C10H12CaO8 (No. 15) / ML-r²SCAN+rVV10 / gap slope with pressure: -77 meV/GPa
BeCl2 (No. 115) / ML-r²SCAN+rVV10 / gap slope with pressure: -123 meV/GPa
MnO6Pb5 (No. 12) / ML-r²SCAN+U / gap slope with pressure: -49 meV/GPa
BaO6SbV (No. 149) / ML-r2SCAN / gap slope with pressure: 5 meV/GPa
Ag2La2O2SSe (No. 99) / ML-r2SCAN / gap slope with pressure: 28 meV/GPa
ordered Na0.5Li0.5AlPS4 (No. 43) / ML-r2SCAN / gap slope with pressure: -9 meV/GPa
In2SiTe (I-42d) / ML-r²SCAN+rVV10 / gap slope with pressure: 117 meV/GPa
GaCdMo3S8 (R3m) / ML-r2SCAN / gap slope with pressure: -13 meV/GPa